Surrogate-model predictions

crystal  space group  system  functional  remark  result
alpha-quartz SiO2  P3221  C on Si's site next to Sc on Si's site  ML-HSE  shallow levels aren't counted  transition level ε(0/-) measured from the VBM 2.13 eV
zinc-blende InP  F-43m  Ca on In's site next to a vacancy of In  ML-estimated HSE  shallow levels aren't counted  transition level ε(-/2-) measured from the VBM 1.02 eV
m-ZrO2  -  complex formed by the Na interstitial and a P atom occupying a Zr lattice site (Na_i–P_Zr)  surrogate HSE  shallow levels aren't counted  transition level ε(0/2-) measured from the VBM 4.55 eV
HfSiO4  #141  complex formed by a Cu atom occupying a Si lattice site and an As atom occupying an O lattice site (Cu_Si–As_O)  ML-predicted HSE  shallow levels aren't counted  transition level ε(+/0) measured from the VBM 2.53 eV
β-Ga2O3  -  complex formed by an O self-interstitial and a Mn atom occupying a Ga lattice site (O_i–Mn_Ga)  surrogate HSE  shallow levels aren't counted  transition level ε(3+/2+) measured from the VBM 0.09 eV
m-HfO2  -  complex formed by an O self-interstitial and a La atom occupying a Hf lattice site (O_i–La_Hf)  ML-HSE  shallow levels aren't counted  transition level ε(-/3-) measured from the VBM 2.69 eV
MgO  -  complex formed by a Ga atom occupying a Mg lattice site and a C atom occupying an O lattice site (Ga_Mg–C_O)  estimated HSE  shallow levels aren't counted  transition level ε(7+/5+) measured from the VBM 0.43 eV
cubic Y2O3  Ia-3  In on Y's site next to interstitial Mn  surrogate HSE  shallow levels aren't counted  transition level ε(-/2-) measured from the VBM 5.36 eV
β-Si3N4  P63/m  S on N's site next to Sn on Si's site  ML-HSE  shallow levels aren't counted  transition level ε(+/-) measured from the VBM 3.15 eV
AlN  -  complex formed by a S atom occupying a N lattice site and an As atom occupying a N lattice site (S_N–As_N)  ML-estimated HSE  shallow levels aren't counted  transition level ε(3+/2+) measured from the VBM 0.33 eV
sinoite (Si2N2O)  -  complex formed by an O vacancy and a Hf atom occupying a Si lattice site (V_O–Hf_Si)  surrogate HSE  shallow levels aren't counted  transition level ε(2+/0) measured from the VBM 1.62 eV
zincblende SiC  -  complex formed by the K interstitial and a W atom occupying a Si lattice site (K_i–W_Si)  estimated HSE  shallow levels aren't counted  transition level ε(2+/+) measured from the VBM 1.27 eV
alpha-Al2O3  #167  complex formed by a Te atom occupying an O lattice site and a Fe atom occupying an Al lattice site (Te_O–Fe_Al)  ML-HSE  shallow levels aren't counted  transition level ε(0/-) measured from the VBM 4.45 eV
ordered Hf0.5Zr0.5O2  #7  complex formed by a Zr vacancy and a B atom occupying a Hf lattice site (V_Zr–B_Hf), an ordered alloy  estimated HSE  shallow levels aren't counted  transition level ε(-/2-) measured from the VBM 1.79 eV
InGaZnO₄  P2/m  defect pair of a B atom occupying a Zn lattice site and an As atom occupying an In lattice site, atomically ordered alloy  surrogate HSE  shallow levels aren't counted  transition level ε(3+/+) measured from the VBM 2.23 eV
Cu2O  #224  complex formed by a Zn atom occupying a Cu lattice site and a Ti atom occupying a Cu lattice site (Zn_Cu–Ti_Cu)  ML-HSE  shallow levels aren't counted  transition level ε(+/0) measured from the VBM 1.41 eV
α-quartz GeO2  -  complex formed by a Si atom occupying a Ge lattice site and an Al atom occupying a Ge lattice site (Si_Ge–Al_Ge)  ML-predicted HSE  shallow levels aren't counted  transition level ε(0/-) measured from the VBM 1.65 eV
hexagonal BN  -  complex formed by the Cu interstitial and a N antisite on the B site (Cu_i–N_B)  surrogate HSE  shallow levels aren't counted  transition level ε(+/0) measured from the VBM 2.96 eV
A-type La2O3  -  complex formed by a B atom occupying a La lattice site and an As atom occupying an O lattice site (B_La–As_O)  estimated HSE  shallow levels aren't counted  transition level ε(5+/3+) measured from the VBM 1.88 eV
tetragonal rutile SnO2  -  complex formed by a F atom occupying an O lattice site and a Ca atom occupying a Sn lattice site (F_O–Ca_Sn)  ML-predicted HSE  shallow levels aren't counted  transition level ε(0/-) measured from the VBM 0.91 eV
c-In2O3  -  complex formed by an O vacancy and a Mo atom occupying an In lattice site (V_O–Mo_In)  surrogate HSE  shallow levels aren't counted  transition level ε(5+/4+) measured from the VBM 0.98 eV
Si  -  Ag-vacancy complex (V_Si–Ag_Si)  ML-estimated HSE  shallow levels aren't counted  transition level ε(+/0) measured from the VBM 0.14 eV
GaN  -  complex formed by the Cr interstitial and a P atom occupying a N lattice site (Cr_i–P_N)  ML-HSE  shallow levels aren't counted  transition level ε(2+/+) measured from the VBM 1.75 eV
C-type Sc2O3  -  complex formed by the Cr interstitial and an Al atom occupying a Sc lattice site (Cr_i–Al_Sc)  surrogate HSE  shallow levels aren't counted  transition level ε(0/-) measured from the VBM 5.25 eV